Estimated by a model fitted to DFT

At the ML-HSE06 level, Be occupying one Hf site in the first coordination shell of substitutional N on the O site in polar orthorhombic HfO2 (space group Pca21) (remark: shallow levels aren't counted) shows a +2/+1 level, VBM-referenced of 2.14 eV.
At the ML-predicted r2SCAN level, mobile interstitial C carrying total charge 0 in ZrO2 (tetragonal) shows a migration enthalpy of 1.9 eV.
According to ML-predicted HSE06, a complex of substitutional B on the Hf sublattice and an In_Hf substitution in HfZrO4 (space group Pc) (an ordered alloy) (remark: shallow levels aren't counted) has a ε(0/-2) referenced to the valence band edge of 1.39 eV.
At the surrogate r2SCAN level, Be(i)^0 in Si3N4 (space group P63/m) (β-phase) shows an energy barrier for diffusion (excluding formation) of 0.58 eV.
At the ML-estimated HSE06 level, Co at an interstitial site as a nearest neighbour of the S-on-C substitution in 4H-SiC shows a charge-conserving binding energy for S_C(+2) + Co_i(0) → S_C–Co_i(+2) of -0.03 eV.
According to ML-predicted HSE06, N on the O sublattice as a nearest neighbour of a single La atom replacing Hf in HfSiO4 (space group I41/amd) has a pair binding energy at total charge 0 of 0.79 eV.
According to estimated r2SCAN, interstitially diffusing Ge carrying total charge -2 in CaF2 (fluorite-type) has a rate-limiting migration barrier of 0.99 eV.
At the estimated r2SCAN level, Cu hopping via vacancies in GaN (space group P63mc) (wurtzite, on Ga's site, paired with a vacancy of Ga, charge -4) shows a long-range migration barrier of 2.05 eV.
According to ML-predicted r2SCAN, C-site H with an adjacent C vacancy carrying total charge -1 in C (diamond-cubic) has a hopping barrier for long-range diffusion of 4.42 eV.
At the estimated r2SCAN level, substitutional Hf on the Ge sublattice diffusing with a Ge vacancy with charge -1 in Ge (diamond-cubic) shows a migration barrier of 1.67 eV.
According to surrogate HSE06, the W-on-Cu substitution adjacent to one Mn atom in an interstitial position in cuprite Cu2O (remark: shallow levels aren't counted) has a depth of the +2/+1 level below the CBM of 1.41 eV.
At the ML-predicted HSE06 level, Cu on La's site next to Sr on La's site in hexagonal La2O3 (remark: shallow levels aren't counted) shows a ε(0/-1) referenced to the valence band edge of 0.86 eV.
At the ML-HSE06 level, a nearest-neighbor pair of a Co atom at an interstitial site and a B atom occupying a Si site in Si2N2O (space group Cmc21) (remark: shallow levels aren't counted) shows an energy of the -1/-2 transition above the valence band top of 5.87 eV.
At the ML-predicted HSE06 level, F on O's site next to interstitial Li in α-quartz SiO2 (space group P3221) shows a binding energy (positive if they attract) (Fermi level at the conduction band's bottom) of -0.03 eV.
According to surrogate r2SCAN, interstitial W diffusion in CdTe (space group F-43m) (zinc-blende, charge +2) has a migration barrier of 1.08 eV.
According to estimated HSE06, a nearest-neighbor pair of O on the P site and a F_P substitution in zinc-blende InP has a binding energy with the Fermi level at mid-gap of 0.15 eV.